According to ML-r2SCAN+rVV10, the hexagonal Zr (0001)/monoclinic As$_2$S$_3$ (010) interface (remark: this method failed a lab check) has a work of separation (WoS) of 3.43 J/m².
According to ML-r2SCAN+rVV10, the rhombohedral SbI$_3$ (01$\bar{1}$2)/orthorhombic RuP$_2$ (101) interface (remark: this method failed a lab check) has a work of separation (WoS) of 0.83 J/m².
At the ML-r2SCAN+rVV10 level, the cubic TiC (100)/PbFCl-type NdSF (001) interface (remark: this method failed a lab check) shows a work of separation (WoS) of 0.75 J/m².
According to ML-r2SCAN+rVV10, Fd-3m Ca2Ta2O7(100) on Pnma Sr3SiO(100) (remark: this method failed a lab check) has a work of separation (WoS) of 1.81 J/m².
At the ML-r2SCAN+rVV10 level, the body-centered cubic Ta (100)/orthorhombic Mo$_2$C (010) interface (remark: this method failed a lab check) shows a work of separation (WoS) of 5.60 J/m².
At the ML-r2SCAN+rVV10 level, the orthorhombic Ni$_2$Si (100)/cubic LaN (100) interface (remark: this method failed a lab check) shows a work of separation (WoS) of 2.68 J/m².
According to ML-r2SCAN+rVV10, Fm-3m Xe(100) on P63/mmc MoSe2(0001) (remark: this method failed a lab check) has a work of separation (WoS) of 0.16 J/m².
According to ML-r2SCAN+rVV10, the marcasite-type NiSb$_2$ (010)/tetragonal BaSe$_3$ (100) interface (remark: this method failed a lab check) has a work of separation (WoS) of 0.77 J/m².